Neural-network predictions for known or invented materials

[ML-r2SCAN meta-GGA] Zn4Sn3Ge3O16 (space group P1) (remark: without LO-TO splitting): highest-frequency Γ mode without LO–TO splitting = 794 cm^-1
[ML-r2SCAN meta-GGA] Rb2BaH4 (space group I-42d) (remark: without LO-TO splitting): highest-frequency Γ mode without LO–TO splitting = 984 cm^-1
[ML-r2SCAN+U] monoclinic YCo3O6 (space group #12) (remark: without LO-TO splitting): highest-frequency Γ mode without LO–TO splitting = 673 cm^-1
[ML-r2SCAN meta-GGA] orthorhombic magnesium orthotellurate (space group #33) (remark: without LO-TO splitting): highest-frequency Γ mode without LO–TO splitting = 780 cm^-1
[ML-r2SCAN meta-GGA] rhombohedral Mg3SnGe2N6 (space group #148) (remark: without LO-TO splitting): highest-frequency Γ mode without LO–TO splitting = 720 cm^-1
[ML-r2SCAN meta-GGA] orthorhombic KP2H3O6 (space group #63) (remark: without LO-TO splitting): highest-frequency Γ mode without LO–TO splitting = 3046 cm^-1
[ML-r2SCAN meta-GGA] tetragonal DyMgSn (space group #139) (remark: without LO-TO splitting): highest-frequency Γ mode without LO–TO splitting = 252 cm^-1
[ML-r2SCAN+rVV10] monoclinic Sr2Zr2Mn2MoSe10 (space group #13) (remark: without LO-TO splitting): highest-frequency Γ mode without LO–TO splitting = 265 cm^-1
[ML-r2SCAN meta-GGA] LaNbGe3 (space group P63/mmc) (remark: without LO-TO splitting): highest-frequency Γ mode without LO–TO splitting = 272 cm^-1
[ML-r2SCAN meta-GGA] monoclinic BNGS (space group #4) (remark: without LO-TO splitting): highest-frequency Γ mode without LO–TO splitting = 1014 cm^-1
[ML-r2SCAN+rVV10] tetragonal Sc5SbTe4 (space group #87) (remark: without LO-TO splitting): highest-frequency Γ mode without LO–TO splitting = 232 cm^-1
[ML-r2SCAN+rVV10] tetragonal Ag2BeGeS4 (space group #121) (remark: without LO-TO splitting): highest-frequency Γ mode without LO–TO splitting = 516 cm^-1
[ML-r2SCAN+U] Au2Fe4O9 (space group P-3c1) (remark: without LO-TO splitting): highest-frequency Γ mode without LO–TO splitting = 655 cm^-1
[ML-r2SCAN+rVV10] monoclinic ZnAuB4C16N16 (space group #12) (remark: without LO-TO splitting): highest-frequency Γ mode without LO–TO splitting = 2483 cm^-1
[ML-r2SCAN+U+rVV10] trigonal Zn3GaSnSe6O18F13 (space group #147) (remark: without LO-TO splitting): highest-frequency Γ mode without LO–TO splitting = 944 cm^-1
[ML-r2SCAN+rVV10] orthorhombic CuMg2BS4 (space group #31) (remark: without LO-TO splitting): highest-frequency Γ mode without LO–TO splitting = 598 cm^-1
[ML-r2SCAN+rVV10] monoclinic Cs2MoO2Se2 (space group #15) (remark: without LO-TO splitting): highest-frequency Γ mode without LO–TO splitting = 898 cm^-1
[ML-r2SCAN meta-GGA] cubic ScHf3Sb2 (space group #229) (remark: without LO-TO splitting): highest-frequency Γ mode without LO–TO splitting = 211 cm^-1
[ML-r2SCAN+U] orthorhombic Na2InVF8 (space group #65) (remark: without LO-TO splitting): highest-frequency Γ mode without LO–TO splitting = 586 cm^-1
[ML-HSEsol] orthorhombic CdAl3As3Se (space group #31) (remark: without LO-TO splitting): highest-frequency Γ mode without LO–TO splitting = 393 cm^-1
[ML-r2SCAN+rVV10] Ca6Sn3Ge2Pb4Se20 (space group P-1) (remark: without LO-TO splitting): highest-frequency Γ mode without LO–TO splitting = 293 cm^-1
[ML-r2SCAN+U+rVV10] Ni2Mo3O12 (space group C2/c) (remark: without LO-TO splitting): highest-frequency Γ mode without LO–TO splitting = 1002 cm^-1
[ML-r2SCAN+rVV10] K2Y2NpSe6 (space group C2/m) (remark: without LO-TO splitting): highest-frequency Γ mode without LO–TO splitting = 210 cm^-1
[ML-r2SCAN+U] monoclinic Li2TeVO4 (space group #12) (remark: without LO-TO splitting): highest-frequency Γ mode without LO–TO splitting = 691 cm^-1